Estimates for ideal, clean interfaces

{"compound": "Ir (111) deposited on scheelite-structured BaWO4 (001)", "method": "ML-predicted r2SCAN+rVV10", "remark": "this method failed a lab check: a work of adhesion's change between two substrates", "ideal work of separation (W_sep) [J/m²]": 0.83}